{"formula": "MgSO4", "sg": "P-42m", "case": "(001) surface, from the bulk band edges", "xc": "ML-hybrid DFT (HSE06)", "ionization potential [eV]": 9.7}
{"formula": "(112)-oriented AcP3N6 surface", "sg": "Ibam, no. 72", "case": "from the bulk band edges", "xc": "ML-hybrid DFT (HSE06)", "ionization potential [eV]": 6.3}
{"formula": "(01-18)-oriented VCO3 surface", "sg": "R-3c, no. 167", "case": "from the bulk band edges", "xc": "ML-hybrid DFT (HSE06)", "ionization potential [eV]": 5.3}
{"formula": "(110)-oriented rubidium tetrabromozincate surface", "sg": "I4/mmm, no. 139", "case": "from the bulk band edges", "xc": "ML-hybrid DFT (HSE06)", "ionization potential [eV]": 7.2}
{"formula": "(10-14)-oriented Ho2(TeO4)3 surface", "sg": "R-3, no. 148", "case": "from the bulk band edges", "xc": "ML-r2SCAN+U", "remark": "4f levels left out", "ionization potential [eV]": 7.7}
{"formula": "In6MoO12", "sg": "R-3", "case": "(11-20) surface, from the bulk band edges", "xc": "ML-DFT (r2SCAN)", "ionization potential [eV]": 6.0}
{"formula": "(0001)-oriented Ba5As4O15 surface", "sg": "P-3m1, no. 164", "case": "from the bulk band edges", "xc": "ML-hybrid DFT (HSE06)", "ionization potential [eV]": 5.8}
{"formula": "(110)-oriented Sm2BeO4 surface", "sg": "Pna2_1, no. 33", "case": "from the bulk band edges", "xc": "ML-DFT (r2SCAN)", "remark": "4f levels left out", "ionization potential [eV]": 5.4}
{"formula": "Mn12H24MgO2", "sg": "P-1", "case": "(010) surface, from the bulk band edges", "xc": "ML-hybrid DFT (HSE06)", "ionization potential [eV]": 5.1}
{"formula": "(1-11)-oriented BaSbF7 surface", "sg": "P-1, no. 2", "case": "from the bulk band edges", "xc": "ML-hybrid DFT (HSE06)", "ionization potential [eV]": 10.8}
{"formula": "HgS", "sg": "P3221", "case": "(10-12) surface, from the bulk band edges", "xc": "ML-r2SCAN+rVV10", "ionization potential [eV]": 6.1}
{"formula": "(001)-oriented NdFeGe2O7 surface", "sg": "P2_1/c, no. 14", "case": "from the bulk band edges", "xc": "ML-hybrid DFT (HSE06)", "remark": "4f levels left out", "ionization potential [eV]": 8.2}
{"formula": "(100)-oriented InSbSe3 surface", "sg": "Cmc2_1, no. 36", "case": "from the bulk band edges", "xc": "ML-hybrid DFT (HSE06)", "ionization potential [eV]": 5.4}
{"formula": "(011)-oriented Ca(AsF6)F surface", "sg": "P-1, no. 2", "case": "from the bulk band edges", "xc": "ML-hybrid DFT (HSE06)", "ionization potential [eV]": 11.1}
{"formula": "(110)-oriented SrGaFe4BS4O5 surface", "sg": "P1, no. 1", "case": "from the bulk band edges", "xc": "ML-hybrid DFT (HSE06)", "ionization potential [eV]": 5.9}
{"formula": "(210)-oriented ordered Zn0.25Mg0.75Te surface", "sg": "P-43m, no. 215", "case": "from the bulk band edges", "xc": "ML-hybrid DFT (HSE06)", "ionization potential [eV]": 6.5}